Estimates, from a fitted model

For each compound: ML-estimated average volume per atom [Å³]; ML-estimated highest Raman-active frequency [cm⁻¹]
CdInI4 is 39.3, 169
GdSnRu is 21.2, 221
Ga2TeS2 is 25.6, 380
Cu₂SeH₄Br₂C₄O₂ is 14.62, 3017
KMgRhO₃ is 13.73, 642
C₃S₉Sc₂ is 22.6, 1315
Rb₂CuO₂ is 20.8, 611
Na₃Ca₃CrSb₄ [#186] is 28.3, 260
Rb3MnI5 is 44.9, 145
H₂B₆F₂BrCl is 14.62, 2970
SbPH₄Cl₆ is 21.3, 1798
Ba₅HP₃ is 31.7, 574
Cr₂PdO₄ is 10.77, 679
Br3TlZn is 30.7, 208
Ag₄AlCuNi₂F₁₃ is 12.48, 627
CoAg₂F₆ is 13.60, 532
Ca₃Cu₅Ge₉O₂₆ is 10.99, 853
ErP₃ is 19.10, 444
Li₃TlS₂ is 18.90, 393
CaH₆O₅N₈ is 10.31, 3439
RbMnH₄F₃O₂ is 11.68, 2508
MgS0.8O0.2 is 16.21, 393
Cs₂Mn₃SrO₈ is 15.10, 698
K₂Mg₄In₄TeS₁₀ is 25.7, 402